Formula	Space group	Theory	Remark	Maximum zone-center phonon frequency (no LO-TO splitting) [cm-1]
SrAlNbO5	C2/c	ML-r²SCAN	without LO-TO splitting	911
tetragonal ordered BiSb0.5P0.5	I-42d	ML-r2SCAN+rVV10	without LO-TO splitting	293